Properties predicted by machine learning for materials that may not exist:

| compound | functional | remark | density [g/cm³] |
|---|---|---|---|
| a-Ta10.7Hf10.4Ge10.4O68.5 | ML-r2SCAN+rVV10 | a learned potential made the glass | 6.87 |
| iron-boron-phosphorus metallic glass (78 at.% Fe, 15 at.% B and 7 at.% P) | ML-r2SCAN | a learned potential made the glass | 7.22 |
| amorphous Fe57Ba43 oxide | ML-r2SCAN+rVV10 | a learned potential made the glass | 5.24 |
| a-Hf28.1Al13.2O24.1N34.6 | ML-r2SCAN+rVV10 | a learned potential made the glass | 8.38 |
| amorphous Ge40As23Se23S14 | ML-r2SCAN+rVV10 | a learned potential made the glass | 4.49 |
| amorphous bismuth-tellurium-selenium (30 at.% Bi, 35 at.% Te and 35 at.% Se) | ML-r2SCAN+rVV10 | a learned potential made the glass | 6.18 |
| a-Al23.6Zr9.9Ge7.9O34N24.6 | ML-r2SCAN+rVV10 | a learned potential made the glass | 4.16 |
| a-Si13.6B9.4Ge9.1Zr2.8O65.1 | ML-r2SCAN+rVV10 | a learned potential made the glass | 2.75 |